Estimated by a model fitted to DFT

surrogate r2SCAN+rVV10 predicts that cubic CoSi2 (111) on an orthorhombic CaSO4 (001) substrate (remark: this method failed a lab check: work of separation) has an interfacial work of separation of 0.39 J m-2.
surrogate r2SCAN+rVV10 gives tetragonal AlGaAs2 (001) [zincblende (100)] on an orthorhombic SrSnO3 (101) substrate an interfacial work of separation of 1.39 J m-2.
surrogate r2SCAN+rVV10 gives δ-NbN (100) on a tetragonal Ta2Ni (101) substrate an interfacial work of separation of 3.86 J m-2.
surrogate r2SCAN+rVV10 predicts that AlB2-type YbSi2 (11-20) on a cubic TmAu (100) substrate has an interfacial work of separation of 2.49 J m-2.
surrogate r2SCAN+rVV10 predicts that Pnma LaRhO3(001) on Cmc21 BaMgF4(010) has an interfacial work of separation of 1 J m-2.
surrogate r2SCAN+rVV10 gives the Ag (001)/ZnF2 (100) (rutile type) interface (remark: this method has passed no lab check, and failed one on pairs that react) an interfacial work of separation of 0.48 J m-2.
surrogate r2SCAN+rVV10 gives tetragonal NbAs (103) on a tetragonal Sr4P2O (110) substrate (remark: this method failed a lab check: work of separation) an interfacial work of separation of 0.78 J m-2.
surrogate r2SCAN+rVV10 gives tetragonal VNi3 (001) on a tetragonal Nb4N5 (001) substrate an interfacial work of separation of 3.18 J m-2.
surrogate r2SCAN+rVV10 gives B2 VTc (110) on a fcc Al (111) substrate an interfacial work of separation of 4.44 J m-2.
surrogate r2SCAN+rVV10 gives hexagonal YGa2 (10-11) on a hexagonal Pd2Si (0001) substrate an interfacial work of separation of 2.62 J m-2.
surrogate r2SCAN+rVV10 gives tetragonal Ta2Ni (110) on a rhombohedral Ga2O3 (0001) substrate (remark: this method failed a lab check: work of separation) an interfacial work of separation of 4.05 J m-2.
surrogate r2SCAN+rVV10 gives Fm-3m InTe(100) on Fddd TiGe2(010) an interfacial work of separation of 0.9 J m-2.
surrogate r2SCAN+rVV10 predicts that the W (110)/ThO2 (110) (fluorite type) interface (remark: this method failed a lab check: a work of adhesion's change between two substrates) has an interfacial work of separation of 1.51 J m-2.
surrogate r2SCAN+rVV10 gives MAX-phase Zr2InN (0001) on a hexagonal CdSe (10-10) substrate (remark: this method failed a lab check: work of separation) an interfacial work of separation of 2.11 J m-2.
surrogate r2SCAN+rVV10 gives bcc Na (100) on a β′-TaRu (101) substrate an interfacial work of separation of 1.42 J m-2.
surrogate r2SCAN+rVV10 predicts that cubic TaN (100) on a tetragonal Si3Ge (110) [diamond structure (100)] substrate (remark: this method failed a lab check: work of separation) has an interfacial work of separation of 1.92 J m-2.
surrogate r2SCAN+rVV10 predicts that Cc Cu2SiSe3(010) on R-3m KPrO2(10-14) has an interfacial work of separation of 0.75 J m-2.
surrogate r2SCAN+rVV10 predicts that tetragonal Co2B (101) on a tetragonal Zr2Si (101) substrate has an interfacial work of separation of 4.01 J m-2.
surrogate r2SCAN+rVV10 gives rhombohedral SnSb2Te4 (0001) on a rhombohedral RbLaS2 (10-11) substrate an interfacial work of separation of 0.25 J m-2.
surrogate r2SCAN+rVV10 predicts that P63/mmc Zr(10-11) on I4/m Ga2Te5(121) (remark: this method failed a lab check: work of separation) has an interfacial work of separation of 2.94 J m-2.
surrogate r2SCAN+rVV10 predicts that fcc Al (110) on an orthorhombic BaSiO3 (001) substrate (remark: this method failed a lab check: work of separation) has an interfacial work of separation of 0.81 J m-2.
surrogate r2SCAN+rVV10 predicts that Cmcm HfSi2(021) on Pm-3m NiAl(110) has an interfacial work of separation of 2.81 J m-2.
surrogate r2SCAN+rVV10 predicts that cubic SiC2N4 (100) on a cubic Ge (100) substrate has an interfacial work of separation of 1.39 J m-2.
surrogate r2SCAN+rVV10 predicts that CaCu5-type ThIr5 (10-10) on a tetragonal MnIr (101) substrate has an interfacial work of separation of 4.67 J m-2.
surrogate r2SCAN+rVV10 predicts that cubic PbSe (111) on a tetragonal Bi2O2Se (101) substrate has an interfacial work of separation of 0.37 J m-2.
surrogate r2SCAN+rVV10 gives cubic CsHgF3 (100) on a tetragonal CaO2 (001) substrate an interfacial work of separation of 0.97 J m-2.
surrogate r2SCAN+rVV10 predicts that fcc Al (111) on an orthorhombic BaPd (010) substrate has an interfacial work of separation of 1.32 J m-2.
surrogate r2SCAN+rVV10 predicts that F-43m SiC(110) on I-42d ZnSnSb2(110) has an interfacial work of separation of 1.54 J m-2.
surrogate r2SCAN+rVV10 gives cubic FeNi3 (100) on a cubic HfRu (100) substrate an interfacial work of separation of 4.73 J m-2.
surrogate r2SCAN+rVV10 predicts that hexagonal Cd (0001) on a cubic MgPd (111) substrate has an interfacial work of separation of 2.2 J m-2.
surrogate r2SCAN+rVV10 predicts that body-centered tetragonal In (110) on a SiO2 (001) (P4_32_12) substrate (remark: this method failed a lab check: work of separation) has an interfacial work of separation of 1.66 J m-2.
surrogate r2SCAN+rVV10 predicts that WC-type ZrTe (10-11) on a fcc Pd (111) substrate has an interfacial work of separation of 3.75 J m-2.